* a-BaO–La2O3 (91.3 mol% BaO, 8.7 mol% La2O3): ML-r²SCAN with HSE06's shift (remark: a learned potential made the glass; this method failed a lab check) predicted Eg (Tauc) 3.6 eV
* amorphous Sb7Te93: ML-r²SCAN with HSE06's shift (remark: a learned potential made the glass; this method failed a lab check) predicted Eg (Tauc) 0.5 eV
* a-(Al2O3)0.389(ZnO)0.611: ML-r²SCAN with HSE06's shift (remark: a learned potential made the glass; this method failed a lab check) predicted Eg (Tauc) 3.7 eV
* a-Hf0.33Al0.33Si0.27Zr0.07O0.73N0.73: ML-r²SCAN with HSE06's shift (remark: a learned potential made the glass; this method failed a lab check) predicted Eg (Tauc) 3.8 eV
* a-(B2O3)0.566(Ta2O5)0.321(BaO)0.113: ML-r²SCAN with HSE06's shift (remark: a learned potential made the glass; this method failed a lab check) predicted Eg (Tauc) 5.1 eV
* amorphous Zr53Au30Bi17 oxide: ML-r²SCAN with HSE06's shift (remark: a learned potential made the glass; this method failed a lab check) predicted Eg (Tauc) 3.6 eV
* a-(Al2O3)0.496(B2O3)0.274(ZrO2)0.23: ML-r²SCAN with HSE06's shift (remark: a learned potential made the glass; this method failed a lab check) predicted Eg (Tauc) 5.6 eV
* a-SiO2–Nb2O5 (94.7 mol% SiO2, 5.3 mol% Nb2O5): ML-r²SCAN with HSE06's shift (remark: a learned potential made the glass; this method failed a lab check) predicted Eg (Tauc) 5.3 eV